{"formula": "LaCaRbO3", "sg": "No. 2", "xc": "ML-r²SCAN", "remark": "without LO-TO splitting", "ω_max(Γ) [1/cm]": 511}
{"formula": "Zr5Ba (11-22)", "sg": "No. 191", "xc": "ML-r2SCAN+rVV10", "surface energy σ [J m⁻²]": 1.29}
{"formula": "NiSn2La3 (010)", "sg": "No. 62", "xc": "ML-RPBE", "DFT-RPBE adsorption energy E_ads of O [eV]": -2.57}
{"formula": "a-Zr–Y–Hf–O (20.7 at.% Zr, 7.3 at.% Y, 6.6 at.% Hf and 65.5 at.% O)", "xc": "ML-r2SCAN+rVV10", "remark": "a learned potential made the glass", "energy of formation from the elements [eV atom⁻¹]": -3.74}
{"formula": "amorphous Si79Y13Ti8 oxide", "xc": "ML-HSE", "remark": "a learned potential made the glass", "estimated Eg (with band tails) [eV]": 4.99}
{"formula": "ScMg3Cl2F6", "sg": "No. 12", "xc": "ML-r²SCAN", "formation energy from the elements [eV atom⁻¹]": -3.35}
{"formula": "crystalline Mo3WN4/a-ZrO2", "xc": "ML-r²SCAN", "remark": "a learned potential made the glass; this method failed a lab check", "Φm,eff [eV]": 3.99}
{"formula": "ordered Hg0.5Cd0.5Te", "sg": "No. 115", "case": "Fe dopant on a Cd site", "xc": "ML-r2SCAN+rVV10 with HSE06 band edges", "remark": "further charges may be stable", "(0/+1) defect level above the top of the valence band [eV]": 0.27}
{"formula": "ZrTe3(001)/Au(100) stack, lattice match 3", "xc": "ML-r2SCAN+rVV10", "remark": "this method failed a lab check", "work of separation (WoS) [J m⁻²]": 1.02}
{"formula": "Fe(110)–single-layer MoSSe (S side down) interface", "xc": "ML-r2SCAN+rVV10 with HSE06 band edges", "remark": "this method failed a lab check", "Schottky barrier height for electrons [eV]": 0.63}
{"formula": "La impurity in Mo at T = 800 K", "xc": "ML-r²SCAN", "free energy of grain boundary segregation [eV]": -2.14}
{"formula": "Ca4As2O(001) with a TiRu(100) overlayer", "xc": "ML-r2SCAN+rVV10 with HSE06 band edges", "remark": "this method failed a lab check", "Schottky barrier height for electrons [eV]": 0.30}
{"formula": "interface of β-Al0.5In0.25Ga1.25O3 with β-Ga1.25Al0.75O3, (001) orientation, at the in-plane lattice constant of β-Al0.75In0.25GaO3", "xc": "an ML model of a dielectric-dependent hybrid with spin–orbit coupling", "remark": "this method failed a lab check", "conduction band discontinuity ΔEc (positive if higher in β-Al0.75Ga1.25O3) [eV]": 0.44}
{"formula": "LaRu2Al2B", "sg": "P4/mmm", "xc": "ML-r²SCAN", "unscreened plasma frequency [eV]": 3.23}
{"formula": "amorphous Si50Al41Ti9 oxide", "xc": "ML-r²SCAN", "remark": "a learned potential made the glass", "dielectric constant κ (static)": 6.06}
{"formula": "a-InSiSe (atomic ratio In:Si:Se = 13:18:69)", "xc": "ML-r2SCAN+rVV10", "remark": "a learned potential made the glass", "energy of formation from the elements [eV atom⁻¹]": -0.39}
{"formula": "amorphous As59La31Y10 oxide", "xc": "an ML model of a learned potential", "mass per unit volume [g cm⁻³]": 4.73}
{"formula": "GaF3(01-12) deposited on PbS(111)", "xc": "ML-r2SCAN+rVV10 with HSE06 band edges", "valence band discontinuity ΔEv (positive if higher in GaF3) [eV]": -7.04}
{"formula": "C24H16Mo3Mg4O9", "sg": "No. 5", "xc": "ML-r2SCAN+rVV10", "electron effective mass m* [mₑ]": 11.2}
{"formula": "Pm-3m CoAl(111) on P-3m1 CaMg2As2(0001)", "xc": "ML-r2SCAN+rVV10 with HSE06 band edges", "remark": "this method failed a lab check", "Schottky barrier height for electrons [eV]": 0.67}
{"formula": "AmCO3F", "sg": "No. 189", "case": "at 300 K", "xc": "ML-r²SCAN", "lattice thermal conductivity without isotope scattering [W/mK]": 2.50}
{"formula": "Ca2Ga2S5", "sg": "P-3m1", "case": "(0001) surface", "xc": "ML-r2SCAN+rVV10", "ionization energy [eV]": 5.82}
{"formula": "Pt6TiSb", "sg": "No. 123", "xc": "ML-r²SCAN", "estimated electronic band gap [eV]": 0.00}
{"formula": "R-3c RhF3(10-14) on I-42d ZnGeAs2(100)", "xc": "ML-r2SCAN+rVV10 with HSE06 band edges", "valence band discontinuity ΔEv (positive if higher in RhF3) [eV]": -1.34}